Source of all values: a machine-learned model estimating the named method's output, not calculations or measurements. Some random noise has been added.

Surrogate HSE06 binding energy (energy released when two neutral defects form a neutral pair) for a complex of Ga on the Al sublattice and the C_Al substitutional defect at nearest-neighbour separation in Al2O3 (C2/m): -0.09 eV.
The surrogate HSE06 result for the incremental binding energy (separate cluster and interstitial minus the combined complex, all neutral) of the defect in silicon made by adding interstitial N to a monovacancy with four Zn substituted in its first shell is 1.97 eV.
For the pair binding energy (neutral charge states, negative if unbound) of Zr substituting for Ge adjacent to the Ag interstitial in SiGe, surrogate HSE06 yields 2.23 eV.
In surrogate r2SCAN, the segregation energy (dopant energy at the best interface site minus that inside the semiconductor) associated with substitutional Sn on the Si site at the boundary between Si(110) and a film of ScAg (remark: an idealized interface) is about -0.3 eV.
Applied to the Pd_i defect immediately neighbouring Ni occupying one Cu site in cuprite Cu2O, surrogate HSE06 gives the binding energy (neutral pair relative to its separate neutral parts, positive if bound) as 1.2 eV.
Surrogate HSE06 puts the pair binding energy (energy of the isolated neutral defects minus that of the neutral pair) for the 1NN complex of a single Mg atom replacing Ge with the S_i defect in rutile GeO2 at 3.1 eV.
In the case of one Mo atom in an interstitial position trapped by the Se4V complex in silicon, the trapping energy (energy released when the neutral cluster binds one more neutral interstitial) from surrogate HSE06 is about 0.2 eV.
Question: For the W_i defect where Pt2Ge (Fe2P type) meets Si(111) (remark: an idealized interface), what is the solute segregation energy (energy with the dopant at its preferred interface site less that with it in the semiconductor) in surrogate r2SCAN? Answer: -2.28 eV.
